# Output of a DFT surrogate for possibly hypothetical materials (not simulated directly)

ML-DFT (r2SCAN) gives monoclinic Nb₃Cr₂In (No. 6) a bulk modulus of 134 GPa.
ML-r2SCAN with HSE06 band edges gives Ga vacancy in AlGa2N3 (Cmc21) (remark: further charges may be stable) a transition level above valence band (+1/0) of 1.33 eV.
ML-r2SCAN with HSE06's shift gives a-Lu₂O₃-SiO₂-TiO₂-B₂O₃ (29.5 mol% Lu₂O₃, 10.7 mol% TiO₂ and 4.7 mol% B₂O₃, balance SiO₂) (remark: a learned potential made the glass; this method failed a lab check) a predicted Tauc gap of 4.52 eV.
ML-r2SCAN+rVV10 with HSE06 band edges predicts that the interface between CuZn(110) and SrHfO₃(001) has an electron barrier of 2.17 eV.
ML-r2SCAN+U+rVV10 predicts that tetragonal Pb₄Mn₃O₈Br₂ (No. 139) has a predicted band gap of 0.51 eV.
ML-r2SCAN+rVV10 with HSE06 band edges gives a cubic SiC₂N₄(110)/monoclinic InTaO₄(110) stack a valence offset (film less substrate) of 0.86 eV.
ML-DFT (r2SCAN) gives tetragonal MgZnSi₂P₄ (No. 82) a static dielectric constant of 10.7.
ML-r2SCAN and HSE06 predicts that trigonal Sr₂CdZnO₂S₂ (No. 156) has a static dielectric constant of 10.2.